Estimated by a model fitted to DFT

estimated r2SCAN+rVV10 run on hexagonal GaS (0001) grown on rhombohedral La4Ti3O12 (01-12) finished: work of separation per unit area = 0.36 J/m^2
estimated r2SCAN+rVV10 run on Pd (001)/olivine-type BeAl2O4 (101) interface (remark: this method failed a lab check: a work of adhesion's change between two substrates) finished: interface separation energy = 1.52 J/m^2
estimated r2SCAN+rVV10 run on rhombohedral PdCoO2 (0001) grown on monoclinic TiO (001) finished: work of separation per unit area = 4.53 J/m^2
estimated r2SCAN+rVV10 run on Al (001)/Ta-terminated ε-Fe2N-type Ta2N (10−11) interface (remark: this method has passed no lab check, and failed one on pairs that react) finished: interface separation energy = 3.94 J/m^2
estimated r2SCAN+rVV10 run on cubic SrTl (111) grown on tetragonal TiGa3 (101) finished: work of separation per unit area = 1.9 J/m^2
estimated r2SCAN+rVV10 run on I41/amd Zr9S2(101) on P42/mnm MoO2(100) finished: work of separation per unit area = 3.41 J/m^2
estimated r2SCAN+rVV10 run on body-centered cubic Ta (110) grown on cubic TiPtGe (110) (remark: this method failed a lab check: work of separation) finished: work of separation per unit area = 4.24 J/m^2
estimated r2SCAN+rVV10 run on Co (0001)/rock salt-type VC (001) interface (remark: this method has passed no lab check, and failed one on pairs that react) finished: interface separation energy = 3.45 J/m^2
estimated r2SCAN+rVV10 run on P63/mmc Ru(10-10) on Pn-3m SiC2N4(110) (remark: this method failed a lab check: work of separation) finished: work of separation per unit area = 0.89 J/m^2
estimated r2SCAN+rVV10 run on hexagonal WC (11-20) grown on trigonal ZrSe2 (0001) (remark: this method failed a lab check: work of separation) finished: work of separation per unit area = 1.07 J/m^2
estimated r2SCAN+rVV10 run on orthorhombic HfSi (001) grown on tetragonal TaTe4 (100) finished: work of separation per unit area = 1.04 J/m^2
estimated r2SCAN+rVV10 run on cubic RuAl (100) grown on B1 HoN (100) (remark: this method failed a lab check: work of separation) finished: work of separation per unit area = 3.27 J/m^2
estimated r2SCAN+rVV10 run on P212121 GeF2(100) on P63mc BeO(10-10) finished: work of separation per unit area = 0.54 J/m^2
estimated r2SCAN+rVV10 run on fcc Cu (111) grown on cubic Mg2Sn (111) (remark: this method failed a lab check: work of separation) finished: work of separation per unit area = 1.6 J/m^2
estimated r2SCAN+rVV10 run on cubic LaPt2 (100) grown on cubic ZnAl2O4 (100) (remark: this method failed a lab check: work of separation) finished: work of separation per unit area = 3.08 J/m^2
estimated r2SCAN+rVV10 run on bcc Cs (100) grown on tetragonal CuAl2 (211) finished: work of separation per unit area = 0.96 J/m^2
estimated r2SCAN+rVV10 run on D03 LaMg3 (110) grown on γ-Ni (110) finished: work of separation per unit area = 3.38 J/m^2
estimated r2SCAN+rVV10 run on tetragonal YSi2 (001) grown on L12 PaIr3 (110) finished: work of separation per unit area = 4.77 J/m^2
estimated r2SCAN+rVV10 run on TiAl (101)/TiSi2 (010) (C49 type) interface (remark: this method has passed no lab check, and failed one on pairs that react) finished: interface separation energy = 3.69 J/m^2
estimated r2SCAN+rVV10 run on hexagonal Nb4AlC3 (0001) grown on tetragonal Pt3Ge (101) finished: work of separation per unit area = 4.86 J/m^2
estimated r2SCAN+rVV10 run on full-Heusler Co2FeSi (111) grown on face-centered cubic Pd (110) finished: work of separation per unit area = 4.52 J/m^2
estimated r2SCAN+rVV10 run on cubic PdCu3 (110) grown on orthorhombic RuSb2 (110) (remark: this method failed a lab check: work of separation) finished: work of separation per unit area = 2.52 J/m^2
estimated r2SCAN+rVV10 run on B2 TmTl (100) grown on half-Heusler YNiSb (110) (remark: this method failed a lab check: work of separation) finished: work of separation per unit area = 2.23 J/m^2
estimated r2SCAN+rVV10 run on cubic InP (110) grown on tetragonal CdGeAs2 (101) finished: work of separation per unit area = 0.76 J/m^2
estimated r2SCAN+rVV10 run on cubic ScAl3 (111) grown on tetragonal Zr3GeO8 (101) (remark: this method failed a lab check: work of separation) finished: work of separation per unit area = 1.85 J/m^2
estimated r2SCAN+rVV10 run on cubic HoTe (100) grown on monoclinic Gd3BiO3 (100) (remark: this method failed a lab check: work of separation) finished: work of separation per unit area = 1.05 J/m^2
estimated r2SCAN+rVV10 run on cubic V3Sn (110) grown on monoclinic Ba3As14 (010) (remark: this method failed a lab check: work of separation) finished: work of separation per unit area = 3.46 J/m^2
estimated r2SCAN+rVV10 run on cubic V3Ge (111) grown on hexagonal Hf (0001) finished: work of separation per unit area = 4.16 J/m^2
estimated r2SCAN+rVV10 run on hexagonal Zn (10-10) grown on trigonal SrMg2N2 (0001) (remark: this method failed a lab check: work of separation) finished: work of separation per unit area = 1.08 J/m^2
estimated r2SCAN+rVV10 run on Fm-3m Ni(111) on Fm-3m Cu(100) finished: work of separation per unit area = 3.74 J/m^2
estimated r2SCAN+rVV10 run on monoclinic TaSe3 (001) grown on tetragonal TaP (101) finished: work of separation per unit area = 1.16 J/m^2
estimated r2SCAN+rVV10 run on Fm-3m BaO(100) on Fm-3m CaF2(110) finished: work of separation per unit area = 0.53 J/m^2